CaCu3O3 [P2/m] by ML-r2SCAN → energy width ΔE of the hyperbolic window 0.645 eV
orthorhombic Mo2NiC2 [Immm, orthorhombic] by ML-r2SCAN → energy width ΔE of the hyperbolic window 0.000 eV
La5Tm5Al8Se2 [C2/m] by ML-r2SCAN → energy width ΔE of the hyperbolic window 0.000 eV
tetragonal Sc4ZnAl5 [P4/n, tetragonal] by ML-r2SCAN → energy width ΔE of the hyperbolic window 0.000 eV
tetragonal BaNiTiAl2 [P4/nmm, tetragonal] by ML-r2SCAN → energy width ΔE of the hyperbolic window 0.000 eV
Ca2Pd3ZnAl4 [P-4m2] by ML-r2SCAN → energy width ΔE of the hyperbolic window 0.000 eV
tetragonal NpMn4Al8 [I4/mmm, tetragonal] by ML-r2SCAN → energy width ΔE of the hyperbolic window 0.000 eV
tetragonal CaYCuZn [P4mm, tetragonal] by ML-r2SCAN → energy width ΔE of the hyperbolic window 0.000 eV
Sc2HfIr [Cmcm] by ML-r2SCAN → energy width ΔE of the hyperbolic window 0.000 eV
Hf11Sc9Al2C17 [Cmme] by ML-r2SCAN → energy width ΔE of the hyperbolic window 0.000 eV
Zr5MnSb3 [P63/mcm] by ML-r2SCAN → energy width ΔE of the hyperbolic window 0.000 eV
hexagonal Mg3RuPd2Ge3 [P-62m, hexagonal] by ML-r2SCAN → energy width ΔE of the hyperbolic window 0.000 eV
hexagonal SrPt3Ga2 [P6/mmm, hexagonal] by ML-r2SCAN → energy width ΔE of the hyperbolic window 0.001 eV
TaV5Re2 [I4/mmm] by ML-r2SCAN → energy width ΔE of the hyperbolic window 0.000 eV
monoclinic Ir16Si15P [Cm, monoclinic] by ML-r2SCAN → energy width ΔE of the hyperbolic window 0.069 eV
rhombohedral Ba2La16Zn10Cu3Sn [R-3m, rhombohedral] by ML-r2SCAN → energy width ΔE of the hyperbolic window 0.000 eV
orthorhombic MnAu4 [Immm, orthorhombic] by ML-r2SCAN → energy width ΔE of the hyperbolic window 0.000 eV
Ti2MoRh [P4/mmm] by ML-r2SCAN → energy width ΔE of the hyperbolic window 0.000 eV
monoclinic Y2PtAuZn4 [Pm, monoclinic] by ML-r2SCAN → energy width ΔE of the hyperbolic window 0.000 eV
tetragonal BaNi2Bi2 [I4/mmm, tetragonal] by ML-r2SCAN → energy width ΔE of the hyperbolic window 0.000 eV
hexagonal Ta2PdNb3 [P6_3/mmc, hexagonal] by ML-r2SCAN → energy width ΔE of the hyperbolic window 0.000 eV
tetragonal Sr2Pt4Sn3Si [P-4m2, tetragonal] by ML-r2SCAN → energy width ΔE of the hyperbolic window 0.000 eV
orthorhombic Ca3Pd3Zn [Cmcm, orthorhombic] by ML-r2SCAN → energy width ΔE of the hyperbolic window 0.000 eV
Ca2HfGa7 [P2/c] by ML-r2SCAN → energy width ΔE of the hyperbolic window 0.000 eV